Approximate values from a learned model for possibly hypothetical materials

crystal, method, remark, ΔEv (Zn0.5625Cd0.4375Se relative to In0.8125Ga0.1875As0.6875P0.3125) [eV]
Zn0.5625Cd0.4375Se/In0.8125Ga0.1875As0.6875P0.3125 interface on a (001) InP substrate, ML-HSE06+SOC, this method failed a lab check, -0.73